(111) Ag4Y3La surface (space group #123) by ML-DFT-r2SCAN -> adsorption energy of H by r2SCAN -0.8 eV
Mg2TiSn (space group P4/mmm), (112) surface by ML-RPBE -> adsorption energy of H by RPBE -0.7 eV
(10-1) PbLa6Te5 surface (space group #12) by ML-RPBE -> adsorption energy of N by RPBE -0.1 eV
(310) Co5BeLi2B3 surface (space group #12) by ML-RPBE -> adsorption energy of CH3 by RPBE 0.2 eV
(010) CuSiAsS surface (space group #26) by ML-RPBE -> adsorption energy of H by RPBE 0.9 eV
(101) AuCuPd surface (space group #107) by ML-RPBE -> adsorption energy of CO by RPBE -1.1 eV
Fe2Pd3 (space group R-3m), (01-15) surface by ML-RPBE -> adsorption energy of S by RPBE -1.5 eV
Zr5LaC6 (space group C2/m), (10-1) surface by ML-RPBE -> adsorption energy of N by RPBE -1.0 eV
(212) SnRh2W surface (space group #123) by an ML model of the study of adsorption in HSE06 (starting from r2SCAN's structures) -> adsorption energy of CO by HSE06 -2.0 eV
CsAlS2 (space group Fd-3m), (310) surface by ML-RPBE -> adsorption energy of O by RPBE 0.6 eV
(01-11) AuCu7Pd4 surface (space group #164) by ML-RPBE -> adsorption energy of OH by RPBE 0.3 eV
CaCdGa (space group Pnma), (101) surface by an ML model of the study of adsorption in HSE06 (starting from r2SCAN's structures) -> adsorption energy of S by HSE06 -2.1 eV
Ba15Al18Co2Si3 (space group P21/m), (100) surface by ML-RPBE -> adsorption energy of H by RPBE -0.4 eV
(012) VNb7Ti3Hf8N3 surface (space group #62) by ML-DFT-r2SCAN -> adsorption energy of O by r2SCAN -3.6 eV
(151) Rh2Hf10LiN12 surface (space group #65) by ML-DFT-r2SCAN -> adsorption energy of H by r2SCAN -0.8 eV
(11-2) ScY2Tl3S6 surface (space group #12) by ML-DFT-r2SCAN -> adsorption energy of H by r2SCAN 1.0 eV
Mg2Ni3P (space group R-3m), (0001) surface by ML-RPBE -> adsorption energy of H by RPBE -0.6 eV
(100) TaSc3N2 surface (space group #63) by ML-DFT-r2SCAN -> adsorption energy of OH by r2SCAN -2.9 eV
(101) TiYC2 surface (space group #62) by ML-DFT-r2SCAN -> adsorption energy of CH3 by r2SCAN -0.5 eV
LaNi2Sb2 (space group Amm2), (100) surface by an ML model of the study of adsorption in HSE06 (starting from r2SCAN's structures) -> adsorption energy of S by HSE06 -2.1 eV
Ni3Cu21Ag2Au10 (space group P4/mmm), (113) surface by ML-RPBE -> adsorption energy of OOH by RPBE 3.7 eV
(010) Ni2ThGe2 surface (space group #62) by ML-DFT-r2SCAN -> adsorption energy of O by r2SCAN -2.1 eV
(110) MgBaTi2 surface (space group #225) by an ML model of the study of adsorption in HSE06+D4 (starting from r2SCAN's structures) -> adsorption energy of O by HSE06+D4 -3.0 eV
TaFePd6 (space group P4/mmm), (201) surface by ML-RPBE -> adsorption energy of H by RPBE -0.4 eV
(102) SnGaZr4 surface (space group #38) by ML-RPBE -> adsorption energy of H by RPBE -1.2 eV
Sr4OsO6 (space group R-3c), (10-11) surface by an ML model of the study of adsorption in HSE06+D4 (starting from r2SCAN's structures) -> adsorption energy of H by HSE06+D4 -1.0 eV
(214) HfScAs2 surface (space group #123) by ML-BEEF-vdW, on RPBE's structures -> adsorption energy of H by BEEF-vdW 0.3 eV
(103) Ta2S surface (space group #57) by ML-RPBE -> adsorption energy of N by RPBE -1.8 eV
(101) Pt2GdSi2 surface (space group #129) by an ML model of the study of adsorption in HSE06 (starting from r2SCAN's structures) -> adsorption energy of COOH by HSE06 -1.6 eV
(010) PtTa2Se7 surface (space group #12) by an ML model of the study of adsorption in HSE06 (starting from r2SCAN's structures) -> adsorption energy of H by HSE06 0.1 eV
(100) InNb3TiZr surface (space group #99) by ML-DFT-r2SCAN -> adsorption energy of O by r2SCAN -3.2 eV
Ba4IrNb3 (space group Pmm2), (001) surface by ML-RPBE -> adsorption energy of H by RPBE -0.5 eV